Estimates from a network trained on simulations for possibly hypothetical materials:

We ran ML-r2SCAN with HSE06 band edges on a CoGa3/c-BN(001) stack (remark: this method failed a lab check) and found that its electron barrier height is 3.19 eV.
We ran ML-r2SCAN with HSE06 band edges on a Nb3Au2/ZnO(0001) stack (remark: this method failed a lab check) and found that its electron barrier height is -0.69 eV.
When a PdSn/GaN(000-1) stack is calculated with ML-r2SCAN with HSE06 band edges (remark: this method failed a lab check), the electron barrier height is 1.70 eV.
We ran ML-r2SCAN with HSE06 band edges on a PtIn2/c-BN(110) stack (remark: this method failed a lab check) and found that its electron barrier height is 2.22 eV.
We ran ML-r2SCAN with HSE06 band edges on Sc5Si3 on AlGaSb2(001) (remark: this method failed a lab check) and found that its electron barrier height is 0.35 eV.
When ScRu on GaAs(001) is calculated with ML-r2SCAN with HSE06 band edges (remark: this method failed a lab check), the electron barrier height is 0.40 eV.
When an YAu/InAlP2(001) stack is calculated with ML-r2SCAN with HSE06 band edges (remark: this method failed a lab check), the electron barrier height is 0.77 eV.
When an Y5Ge3/ZnS(001) stack is calculated with ML-r2SCAN with HSE06 band edges (remark: this method failed a lab check), the electron barrier height is 0.74 eV.
We ran ML-r2SCAN with HSE06 band edges on a LaRh2/GaAs(100) stack (remark: this method failed a lab check) and found that its electron barrier height is 0.39 eV.
We ran ML-r2SCAN with HSE06 band edges on a Zr3Si2/AlGaN2(0001) stack (remark: this method failed a lab check) and found that its electron barrier height is 0.79 eV.
When a RhTe2/c-BN(001) stack is calculated with ML-r2SCAN with HSE06 band edges (remark: this method failed a lab check), the electron barrier height is 3.46 eV.
When a MoRh3/InP(100) stack is calculated with ML-r2SCAN with HSE06 band edges (remark: this method failed a lab check), the electron barrier height is 0.43 eV.
We ran ML-r2SCAN with HSE06 band edges on a PdSn/ZnO(0001) stack (remark: this method failed a lab check) and found that its electron barrier height is -0.10 eV.
When a Pd2Si/β-Ga2O3(010) stack is calculated with ML-r2SCAN with HSE06 band edges (remark: this method failed a lab check), the electron barrier height is 0.67 eV.
When a Rh2Sb/4H-SiC(0001) stack is calculated with ML-r2SCAN with HSE06 band edges (remark: this method failed a lab check), the electron barrier height is 1.37 eV.
We ran ML-r2SCAN with HSE06 band edges on a NiP/ZnO(000-1) stack (remark: this method failed a lab check) and found that its electron barrier height is -0.05 eV.